Machine-learning estimates, not calculations

Within ML-predicted r2SCAN+rVV10, Bi4Ge3O12(110) [I-43d] covered by Cs2SnCl6(110) [Fm-3m] is found to have a work of separation of 0.33 J/m².